Estimated by a model fitted to DFT

monoclinic HfO2 (space group P21/c), Ti–H defect pair (Ti_{Hf}–H_{i}) | surrogate HSE (remark: shallow levels aren't counted) | transition level above valence band (-2/-3): 5.58 eV
ZnO, As–Ta defect pair (As_{Zn}–Ta_{Zn}) | estimated HSE (remark: shallow levels aren't counted) | transition level above valence band (+3/+2): 1.7 eV
wurtzite GaN (space group P63mc), Fe on Ga's site next to W on Ga's site | surrogate HSE (remark: shallow levels aren't counted) | transition level above valence band (+2/+1): 1.84 eV
α-CaF2, Hf–Cl defect pair (Hf_{Ca}–Cl_{i}) | surrogate HSE (remark: shallow levels aren't counted) | transition level above valence band (+2/+1): 3.22 eV
4H-SiC (space group P63mc), vacancy of Si next to interstitial Li | ML-estimated HSE (remark: shallow levels aren't counted) | transition level above valence band (-1/-2): 2.04 eV
MgO, Zr–N defect pair (Zr_{Mg}–N_{i}) | estimated HSE (remark: shallow levels aren't counted) | transition level above valence band (+3/+2): 1.11 eV
zinc-blende Si0.5Ge0.5, Mg–P defect pair (Mg_{Ge}–P_{Ge}), alloy with ordered site occupancy | estimated HSE (remark: shallow levels aren't counted) | transition level above valence band (+1/-1): 0.03 eV
GaSb, Cl–F defect pair (Cl_{Sb}–F_{i}) | ML-predicted HSE (remark: shallow levels aren't counted) | transition level above valence band (+1/-1): 0.63 eV